Task: estimate the ML-HSE06 hybrid DFT result for GaBaGeN3 in P4/nmm.
Answer: predicted electronic band gap 1.90 eV

Q: What does ML-r2SCAN with HSE06 band edges give for Zn vacancy in MgZnO2 in Pmc21 (in the growth that favours it most) (remark: further charges may be stable)?
A: The formation energy with the Fermi level at midgap is 3.92 eV.

Q: What does ML-r2SCAN+rVV10 give for a-W32Si16Eu11S41 (remark: a learned potential made the glass)?
A: The E is 75 GPa.

Task: estimate the ML-HSE06 + spin-orbit coupling result for the GaSb–InAs0.125P0.875 heterointerface, (001) orientation, at the in-plane lattice constant of GaAs (remark: this method failed a lab check).
Answer: valence band step from the second layer to the first layer 1.30 eV

Task: estimate the ML-r2SCAN meta-GGA result for SnPdPt2 in P4/mmm.
Answer: shear modulus of elasticity 70 GPa

Q: What does ML-HSE06 hybrid DFT give for ordered Ge0.125Si0.875O2 in P3_121?
A: The static relative permittivity is 4.65.

Q: What does ML-HSE06 hybrid DFT give for V2RuBaO8 in P-3?
A: The predicted electronic band gap is 1.78 eV.

Task: estimate the ML-HSE06 hybrid DFT result for MoBa2O5 in P2_12_12_1.
Answer: predicted electronic band gap 4.00 eV

Q: What does ML-r2SCAN meta-GGA give for the (01-15) surface of Ir5Ge3 in R-3m?
A: The electron work function is 4.98 eV.

Task: estimate the ML-r2SCAN+rVV10 with HSE06 band edges result for ZrSe2 (0001) (P-3m1) on a GeTe (11-20) (R3m) substrate.
Answer: valence band step from the substrate to the film -0.69 eV

Task: estimate the ML-HSE06+D3 result for AlLaIn2Se2 in R3m.
Answer: predicted electronic band gap 0.00 eV

Q: What does ML-r2SCAN+rVV10 give for amorphous Nb40Ta29Ti23Si8 oxide (remark: a learned potential made the glass)?
A: The E is 82 GPa.

Q: What does ML-r2SCAN meta-GGA give for Pd3Nb in R-3m?
A: The bare plasma frequency ωpl is 4.67 eV.

Q: What does ML-r2SCAN+rVV10 with HSE06 band edges give for LaGaO3 (120) (orthorhombic perovskite structure) with a Rh (001) overlayer?
A: The Schottky barrier height for electrons is 2.74 eV.

Task: estimate the ML-r2SCAN+rVV10 result for amorphous 65.9TiO2-25.9SiO2-8.1Al2O3 (mol%) (remark: a learned potential made the glass).
Answer: density 3.32 g/cm³

Q: What does ML-r2SCAN meta-GGA give for sodium monophosphide in P2_1/c (remark: without LO-TO splitting)?
A: The top zone-centre optical mode is 389 1/cm.

Q: What does ML-r2SCAN meta-GGA give for amorphous SiO2/HfO2 with an oxide layer of 50% Ca and 50% Pb (remark: a learned potential made the glass; this method failed a lab check; the HfO2 is largely crystalline)?
A: The threshold voltage shift ΔVth is -0.888 V.

Q: What does ML-r2SCAN on a learned potential's paths give for migration of the Au vacancy in Zn3AuPt2Y3 in P-62m (path: the easiest)?
A: The activation barrier for hopping is 1.82 eV.

Task: estimate the ML-r2SCAN+rVV10 result for amorphous Se43Mo31Ga26 oxide (remark: a learned potential made the glass).
Answer: density 4.42 g/cm³

Q: What does ML-HSE06 + spin-orbit coupling give for the Hg0.6875Cd0.0625Mg0.25S0.6875Te0.3125–Hg0.25Cd0.3125Mg0.4375Se heterointerface, (001) orientation, at the in-plane lattice constant of Zn0.125Cd0.875Se (remark: this method failed a lab check)?
A: The valence band step from the second layer to the first layer is 0.47 eV.

Q: What does ML-HSE06 hybrid DFT give for K on Fr's site in Fr4KF5 in I4/m (remark: further charges may be stable)?
A: The charge-state transition level (-/0) referenced to the VBM is 5.22 eV.

Task: estimate the ML-r2SCAN+rVV10 result for YB2 (10-11) (P6/mmm) on CuAlO2 (10-10) (P6_3/mmc) (remark: this method failed a lab check).
Answer: work of separation 1.47 J m-2

Task: estimate the ML-r2SCAN meta-GGA result for the Rh2Pd3Ti(10-12) surface in P-3m1.
Answer: electron work function 4.83 eV

Task: estimate the ML-r2SCAN+rVV10 result for Sr2SiSe4 in Pnma.
Answer: enthalpy of formation -1.58 eV atom⁻¹